Machine-learning estimates for possibly hypothetical materials (not first-principles results).

[ML-r2SCAN] Cu₈YLi₃ (R3m): ħω_p = 4.7 eV
[ML-r²SCAN+rVV10] W₂S₅ (C2/c): ħω_p = 1.6 eV
[ML-r2SCAN] Ta4AlAsN2 (P-6m2): ħω_p = 4.5 eV
[ML-r²SCAN+rVV10] MnTiS₄ (P2/m): ħω_p = 0.8 eV
[ML-r2SCAN] Cu₃Si₂Ni₆Au₁₃ (C2/m): ħω_p = 4.5 eV
[ML-r2SCAN] FeIrPt2 (Cmmm): ħω_p = 6.3 eV
[ML-r2SCAN] Al₃Tb₂Si₂ (C2/m): ħω_p = 4.3 eV
[ML-r2SCAN] Y5GeTe4 (P4122): ħω_p = 3.5 eV
[ML-r2SCAN] Al₂₀Mo₂La (Fd3̄m): ħω_p = 2.6 eV
[ML-r2SCAN] Al₂Zr₃Sc₃ (Pmmm): ħω_p = 2.6 eV
[ML-r2SCAN] Rh₁₀Ru₅Ag₃Zn₆ (Pbam): ħω_p = 3.6 eV
[ML-r2SCAN] Sn₄CuRu (I4/mcm): ħω_p = 3.8 eV
[ML-r2SCAN] Ir₄FeHf (F4̄3m): ħω_p = 3.1 eV
[ML-r2SCAN] InCuTi₂ (P4/mmm): ħω_p = 3.7 eV
[ML-r2SCAN] Ga₃Co₂Ca (Cmcm): ħω_p = 2.3 eV
[ML-r²SCAN+rVV10] Ni₉Mn₃Zr₄Sb₂As₆ (P6₃mc): ħω_p = 1.5 eV